Surrogate-model predictions

Calculations on Fm-3m Al (100) with a P6/mmm ThIr<sub>5</sub> (0001) overlayer with ML-predicted r2SCAN+rVV10 yield a work of separation of 5.52 J/m².